Output of a DFT surrogate (not first-principles results).

When the CaGe/CdTe(110) metal-semiconductor junction is calculated with ML-r²SCAN, the interface energy is -0.85 J m⁻².

When the HfW2/Si(111) metal-semiconductor junction is calculated with ML-r²SCAN, the interface energy is 0.26 J m⁻².

When Eu on InGaP2(001) is calculated with ML-r²SCAN, the interface energy is -3.00 J m⁻².

We ran ML-r²SCAN on the IrSn/AlGaN2(000-1) metal-semiconductor junction and found that its interface energy is 2.05 J m⁻².

When the Zr3Ir/GaN(10-10) metal-semiconductor junction is calculated with ML-r²SCAN, the interface energy is -0.55 J m⁻².

We ran ML-r²SCAN on Nb3Au2 on GaN(000-1) and found that its interface energy is 1.02 J m⁻².

We ran ML-r²SCAN on the ZrVSi/Si(110) metal-semiconductor junction and found that its interface energy is 0.78 J m⁻².

We ran ML-r²SCAN on Nb3Os on GaAs(001) and found that its interface energy is 0.83 J m⁻².

We ran ML-r²SCAN on the Pt3In/H-terminated diamond(001) metal-semiconductor junction and found that its interface energy is 1.49 J m⁻².

When the ZrB2/BP(001) metal-semiconductor junction is calculated with ML-r²SCAN, the interface energy is 2.29 J m⁻².

When the Er5Si3/Si(110) metal-semiconductor junction, with B segregation is calculated with ML-r²SCAN, the interface energy is 0.55 J m⁻².

When the PtIn2/CdZnTe2(110) metal-semiconductor junction is calculated with ML-r²SCAN, the interface energy is 0.76 J m⁻².

We ran ML-r²SCAN on the Yb/CdSe(000-1) metal-semiconductor junction and found that its interface energy is -3.81 J m⁻².

When CaSi2 on BP(001) is calculated with ML-r²SCAN, the interface energy is 0.20 J m⁻².

We ran ML-r²SCAN on the Al/CdZnTe2(110) metal-semiconductor junction and found that its interface energy is 0.81 J m⁻².

When the PtSi/N-terminated diamond(111) metal-semiconductor junction is calculated with ML-r²SCAN, the interface energy is 4.54 J m⁻².

When the Pt3Si/Cd2SeTe(110) metal-semiconductor junction is calculated with ML-r²SCAN, the interface energy is 0.80 J m⁻².

We ran ML-r²SCAN on the Os/AlGaN2(000-1) metal-semiconductor junction and found that its interface energy is 3.02 J m⁻².

We ran ML-r²SCAN on the ReB2/InAs(001) metal-semiconductor junction and found that its interface energy is 2.56 J m⁻².

We ran ML-r²SCAN on ZrRu2 on c-BN(001) and found that its interface energy is 3.18 J m⁻².

When the MoN/AlGaAs2(001) metal-semiconductor junction is calculated with ML-r²SCAN, the interface energy is -2.70 J m⁻².

When the CrSi/InAs(001) metal-semiconductor junction is calculated with ML-r²SCAN, the interface energy is 1.70 J m⁻².

We ran ML-r²SCAN on AuIn2 on O-terminated diamond(111) and found that its interface energy is -2.01 J m⁻².

We ran ML-r²SCAN on the LaIr5/Si(001) metal-semiconductor junction and found that its interface energy is -1.68 J m⁻².

We ran ML-r²SCAN on the ReSi/CdTe(001) metal-semiconductor junction and found that its interface energy is 1.65 J m⁻².

We ran ML-r²SCAN on the AuCu3/GaAs(110) metal-semiconductor junction and found that its interface energy is 0.97 J m⁻².

We ran ML-r²SCAN on the TaIr3/AlSb(001) metal-semiconductor junction and found that its interface energy is 0.86 J m⁻².

When the TaGe2/SiGe(001) metal-semiconductor junction is calculated with ML-r²SCAN, the interface energy is 1.25 J m⁻².

We ran ML-r²SCAN on the ZrIr2/Cd2SeTe(110) metal-semiconductor junction and found that its interface energy is 0.89 J m⁻².

When the Ir/CdSe(10-10) metal-semiconductor junction is calculated with ML-r²SCAN, the interface energy is 1.68 J m⁻².

We ran ML-r²SCAN on the VP/SiGe(001) metal-semiconductor junction and found that its interface energy is 1.63 J m⁻².

When the PdBi2/InAlAs2(001) metal-semiconductor junction is calculated with ML-r²SCAN, the interface energy is 0.72 J m⁻².